Estimates, from a fitted model

# ML-estimated band gap energy [eV]; ML-estimated Debye temperature [K]; ML-estimated modulus of elasticity [GPa]
Ba$_2$CaN$_2$ (barium calcium nitride), 1.41 217 51
KCd$_2$O$_2$ (potassium cadmium oxide), 2.04 282 77
Rb$_3$Dy$_{1.34}$Bi$_{0.66}$Cl$_9$ (rubidium dysprosium bismuth chloride) [P321], 3.88 162 22
Li$_2$SWO$_6$, 4.47 338 60
NaK$_2$N (sodium potassium nitride), 1.02 204 18
Mo$_2$S$_3$Te, 1.55 279 90
MgCu$_2$Ge$_{0.15}$Sn$_{0.85}$S$_4$ [I$\bar{4}$], 1.74 309 69
LiZn0.9Cd0.1As, 1.33 373 100
Zn$_{0.9}$Mn$_{0.1}$Te (zinc manganese telluride), 2.29 211 56
RbH2I2.76Cl0.24O9, 4.14 219 33
Sn0.8Ni0.2O2, 2.94 530 240
Rb$_2$Te$_3$S$_4$, 1.82 160 23
Na0.5GePb1.75S3.68O0.32, 2.15 195 41
TiTl$_2$O$_3$ (titanium thallium oxide), 2.56 184 39
Na$_4$Ag$_9$(SbS$_3$)$_4$, 2.00 168 28
Na0.5Cu0.5N3, 3.19 267 25
NbMoO$_4$ (niobium molybdenum oxide), 0.94 547 240
Pt$_{0.97}$Sb$_{0.15}$S$_{1.85}$, 1.05 234 76
ErSBr$_{0.55}$Cl$_{0.45}$ [Pnma], 3.62 200 45
LiH$_3$C$_4$O$_4$Cl$_4$, 4.52 218 13
EuSr$_3$Ca$_4$O$_{12}$ (europium strontium calcium oxide), 2.73 392 110
BiTa$_{0.25}$As$_{0.75}$F$_8$ [P2$_1$/m], 5.07 198 29
LiNd$_{0.1}$La$_{0.9}$P$_4$O$_{12}$, 7.92 450 78
Cs$_{0.1}$Rb$_{1.9}$ReF$_6$ (cesium rubidium rhenium fluoride), 3.13 212 33
CH$_5$N$_2$SnBr$_{2.25}$Cl$_{0.75}$, 2.78 172 15
Ba6Sm2Hf4O17, 4.97 420 200
K$_{0.6}$CeTl$_{1.4}$P$_2$S$_7$, 2.40 204 35
Ca$_{0.99}$Sr$_{0.01}$CO$_3$, 7.00 497 80
Ga$_{0.1}$In$_{0.9}$As$_{0.76}$Sb$_{0.24}$, 0.31 237 68
Na8CeO6, 3.31 460 90
InP$_{0.7}$Sb$_{0.3}$, 0.82 261 74
MnSbSe$_2$Cl, 1.64 194 41